Q: What does ML-r2SCAN meta-GGA give for CaH2S2 (I41/amd)?
A: The modulus of elasticity in shear is 14.5 GPa.

Task: estimate the ML-r2SCAN meta-GGA result for Ni2In3 on Si(001), with segregated Mo.
Answer: areal energy density of the interface 0.86 J m-2

Task: estimate the ML model of a learned potential result for amorphous Ga28Sb19Se50Si3.
Answer: mass per unit volume 4.90 g cm⁻³

Q: What does ML-r²SCAN+rVV10 with HSE06 band edges give for Ir (001)/AlN (11−20)?
A: The Schottky barrier Φ_n is 3.33 eV.

Q: What does ML-r²SCAN and r²SCAN+rVV10 give for B3PS3 (C2221)?
A: The static dielectric constant κ is 7.8.

Task: estimate the ML-HSE06 hybrid DFT result for Ac2CaMnO6 (actinium calcium manganese oxide) (P21/c).
Answer: electronic part of the relative permittivity (ε_el) 4.60

Q: What does ML-HSE06 hybrid DFT give for Ba3ZrSnO7 (barium zirconium tin oxide) (P3m1)?
A: The modulus of elasticity in shear is 66 GPa.

Task: estimate the ML-r²SCAN+U result for K2SiF5·H2O (P21/m).
Answer: predicted bandgap energy 6.31 eV

Q: What does ML-r2SCAN meta-GGA give for anti-K2NiF4-type Ca4P2O (remark: without LO-TO splitting)?
A: The ω_max(Γ) is 441 cm⁻¹.

Task: estimate the ML-r²SCAN+rVV10 with HSE06 band edges result for an IrO2 (100) contact on CaMg2Bi2 (0001) (remark: this method failed a lab check).
Answer: Schottky barrier Φ_n 0.83 eV

Task: estimate the ML-HSE06 hybrid DFT result for a nitrogen-for-oxygen substitution in cadmium sulfate (Cmcm) (remark: further charges may be stable).
Answer: charge-state transition level (0/-1) referenced to the VBM 2.14 eV

Q: What does ML-r²SCAN+rVV10 give for the YSe (100)/Na2HgO2 (001) interface (remark: this method failed a lab check)?
A: The interfacial work of separation is 2.02 J m-2.

Task: estimate the ML-r2SCAN meta-GGA result for a (001) slab of CaCu3P (calcium copper phosphide) (P4/nmm).
Answer: vacuum work function 2.25 eV

Q: What does ML-HSE06 + SOC give for the Ga0.8125Al0.1875As/InAs heterojunction (substrate: GaAs(001)) (remark: this method failed a lab check)?
A: The conduction band lineup (InAs measured from Al0.1875Ga0.8125As) is -0.72 eV.

Task: estimate the ML-r²SCAN+rVV10 result for Pb (111)/MoSSe monolayer (Se side down).
Answer: work of separation without relaxation 0.42 J m-2

Q: What does ML-r²SCAN+rVV10 give for the (11-20) surface of TiMnO3 (R-3)?
A: The IP is 5.49 eV.